Neural-network predictions for known or invented materials (not first-principles results).

We ran ML-r²SCAN+rVV10 on the K-Ir-Ag-Bi compound K4IrAgBi9 (Fmm2, No. 42) and found that its predicted bandgap is 0.0 eV.
When the Ta-Ru-Rh compound Ta6Ru5Rh (P4/mmm, No. 123) is calculated with ML-DFT-r2SCAN, the predicted bandgap is 0.0 eV.
We ran ML-r²SCAN+rVV10 on Sr2Si5N8 (Pmn2_1, No. 31) and found that its predicted bandgap is 3.6 eV.
When Pt6O5F7 (Amm2, No. 38) is calculated with ML-r²SCAN+U, the predicted bandgap is 0.0 eV.
We ran ML-DFT-r2SCAN on Sr20Zn6AgPd18Au3 (P21/m) and found that its predicted bandgap is 0.0 eV.
When La3Ga3Al (C2/m) is calculated with ML-DFT-r2SCAN, the predicted bandgap is 0.0 eV.
When the Li-Th-Al compound Li2ThAl2 (I4/mmm, No. 139) is calculated with ML-DFT-r2SCAN, the predicted bandgap is 0.0 eV.
When BaInBiAs3Pt12 (Cmmm, No. 65) is calculated with ML-DFT-r2SCAN, the predicted bandgap is 0.0 eV.